Estimated by a model fitted to DFT

Crystal & Space group & System & Theory & Remark & Result \\
\hline
SiC & - & O_Si-V_Si pair carrying total charge 0, 3C & ML-r2SCAN & - & activation energy for migration 6.81 eV \\
diamond cubic Si & Fd-3m & Ag_Si-Ga_Si complex & ML-estimated HSE06 & shallow levels aren't counted & transition level above valence band (0/-1) 0.66 eV \\
monoclinic ZrO2 & - & nearest-neighbor pair of indium substituting for zirconium and chlorine substituting for oxygen & surrogate HSE06 & shallow levels aren't counted & (+4/+2) level measured from the valence band maximum 0.44 eV \\
ZnSe & - & Cr in interstitial configuration [+1], zinc-blende & ML-predicted r2SCAN & - & activation energy for migration 0.46 eV \\
monoclinic HfO2 & - & Y on Hf's site next to interstitial Li & ML-estimated HSE06 & shallow levels aren't counted & E(-1/-2) − E_VBM 5.6 eV \\
alpha-Al2O3 & R-3c & Be-on-Al substitution as a nearest neighbour of the Ca_Al substitutional defect & surrogate HSE06 & - & pair binding energy (Be_Al(0) + Ca_Al(-1) → Be_Al–Ca_Al(-1)) 0.65 eV \\
β-Ga2O3 & - & diffusing Nb interstitials with charge +1 & ML-predicted HSE06 & - & migration barrier 1.12 eV \\
wurtzite GaN & - & -1 state of interstitially diffusing H & ML-predicted r2SCAN & - & migration energy 1.7 eV \\
α-quartz SiO2 & P3221 & nearest-neighbour configuration of the Cd_Si substitutional defect and the Ba_Si substitutional defect & ML-predicted HSE06 & - & binding energy (positive if they attract) (Ba_Si(-1) + Cd_Si(-1) → Ba_Si–Cd_Si(-2)) 1.07 eV \\
wurtzite AlN & P63mc & Fe_Al-Zr_Al complex & ML-HSE06 & - & reaction energy gain for Fe_Al(-1) + Zr_Al(0) → Fe_Al–Zr_Al(-1) 0.64 eV \\